Task: estimate the ML-r2SCAN with HSE06 band edges result for K on Al's site in K3Na8Li4Al3O12 (C2/m) (remark: further charges may be stable).
Answer: ε(+/0) − E_v 1.1 eV

Q: What does ML-r²SCAN give for CaAl9Bi2Sb7Te (R3m)?
A: The effective mass (holes) is 0.5 m_0.